- YBiO2Se (Cmc21), O vacancy: ML-DD-RSH-CAM (remark: further charges may be stable) acceptor ionization energy (-/0) 2.4 eV